Output of a DFT surrogate for known or invented materials (not calculations):

an ML model of a dielectric-dependent hybrid with spin–orbit coupling predicts that the KTa0.5Sb0.5O3–K0.5Ag0.5NbO3 heterointerface on a (001) SrHfO3 substrate (remark: this method failed a lab check) has a band offset CBM(K0.5Ag0.5NbO3) − CBM(KTa0.5Sb0.5O3) of -1.20 eV.

ML-r2SCAN with HSE06 band edges gives a hydrogen-on-nitrogen antisite in C15H16N4O2 (Cc) (remark: further charges may be stable) a donor level (0/+) above E_v of 0.39 eV.

an ML model of the study of adsorption in HSE06+D4 (starting from r2SCAN+rVV10's structures) predicts that AgScTe2 (001) (I-42d) has an oxygen adsorption energy E_ads at the HSE06-D4 level of 0.60 eV.

ML-r²SCAN gives ordered NiHf0.5Zr0.5S3 (P2/m) a shear modulus of 29.8 GPa.